Surrogate-model predictions

Calculations on a substitutional gallium impurity at the aluminum site paired with a substitutional nitrogen impurity at the oxygen site in α-aluminum(III) oxide [#167] with surrogate HSE06 yield a binding energy (positive if they attract) (Ga_Al(0) + N_O(+1) → Ga_Al–N_O(+1)) of 0.21 eV.